Surrogate-model predictions

Formula, Method, Remark, Work of separation [J/m²]
tetragonal AgInSe2(110)/cubic C(110) junction, surrogate r2SCAN+rVV10, -, 1.47
orthorhombic Co2Si(100)/cubic Cu3NbS4(110) junction, surrogate r2SCAN+rVV10, this method failed a lab check: work of separation, 1.71
cubic NdB6(111)/fluorite-type PrH2(111) junction, surrogate r2SCAN+rVV10, -, 1.51
P63/mmc WSe2(0001) on Fm-3m PbS(111), surrogate r2SCAN+rVV10, -, 0.25
tetragonal HfSiS(001)/delafossite PtCoO2(0001) junction, surrogate r2SCAN+rVV10, -, 3.27
cubic Mg2Ge(110)/zircon-type HfSiO4(101) junction, surrogate r2SCAN+rVV10, -, 1.56
hexagonal Hf(0001)/rhombohedral MgCN2(01-12) junction, surrogate r2SCAN+rVV10, this method failed a lab check: work of separation, 1.15
Im-3m Cr(110) on P6/mmm LaGa2(10-12), surrogate r2SCAN+rVV10, -, 2.73
Ni(111) in contact with rock salt-type ZrC(001), surrogate r2SCAN+rVV10, "this method has passed no lab check, and failed one on pairs that react", 3.15
orthorhombic Pd3S(001)/monoclinic Co2Al9(001) junction, surrogate r2SCAN+rVV10, -, 3.69
rhombohedral Bi3Se4(0001)/hexagonal AuSn(10-10) junction, surrogate r2SCAN+rVV10, -, 0.48
rhombohedral RbLaO2(10-14)/monoclinic Bi2Se3O10(100) junction, surrogate r2SCAN+rVV10, -, 1.06
cubic Cu3Au(100)/orthorhombic NiSi(011) junction, surrogate r2SCAN+rVV10, -, 3.36
P63/mmc Ti2AlC(0001) on P63/mmc Be(10-11), surrogate r2SCAN+rVV10, -, 4.18
orthorhombic Cu2SnTe3(010)/tetragonal Ta3B2(100) junction, surrogate r2SCAN+rVV10, -, 2.61
orthorhombic BaAg2(011)/tetragonal BaNb7O9(001) junction, surrogate r2SCAN+rVV10, -, 1.09
cubic Ca(100)/orthorhombic BaCl2(001) junction, surrogate r2SCAN+rVV10, this method failed a lab check: work of separation, 0.51
hexagonal TiB2(10-11)/rhombohedral Sb2Te2Se(0001) junction, surrogate r2SCAN+rVV10, this method failed a lab check: work of separation, 0.73
L10 NbIr(100)/cubic ErSb(100) junction, surrogate r2SCAN+rVV10, -, 2.83
NiAs-type RhTe(10-10)/orthorhombic Au2O3(110) junction, surrogate r2SCAN+rVV10, this method failed a lab check: work of separation, 2.23
α-Ta(100)/A15 Nb3Te(100) junction, surrogate r2SCAN+rVV10, -, 4.27
fcc Au(100)/α-Al(100) junction, surrogate r2SCAN+rVV10, -, 3
hexagonal Ti2AlC(0001)/cubic LuRh2(111) junction, surrogate r2SCAN+rVV10, -, 5.31
cubic ZrMo2(100)/cubic PdCu3(100) junction, surrogate r2SCAN+rVV10, -, 3.96
Pnma Sr2Si(010) on Pnma BaCu2Se2(001), surrogate r2SCAN+rVV10, -, 2.29
orthorhombic CsS(011)/tetragonal AlGaAs2(112) [zincblende (110)] junction, surrogate r2SCAN+rVV10, -, 0.4
trirutile ZnSb2O6(100)/NaCl-type NaH(100) junction, surrogate r2SCAN+rVV10, -, 0.66
hexagonal Hf5Ge3(10-10)/cubic Laves phase HfMo2(100) junction, surrogate r2SCAN+rVV10, -, 4.25
fcc Au(110)/cubic BaS(100) junction, surrogate r2SCAN+rVV10, this method failed a lab check: work of separation, 0.93
tetragonal YSi2(001)/bcc K(100) junction, surrogate r2SCAN+rVV10, -, 1.11
rhombohedral Sb(0001)/hexagonal MoTe2(0001) junction, surrogate r2SCAN+rVV10, this method failed a lab check: work of separation, 0.28
Fe(110) in contact with N-terminated ε-Fe2N-type Ta2N(11−21), surrogate r2SCAN+rVV10, "this method has passed no lab check, and failed one on pairs that react", 3.25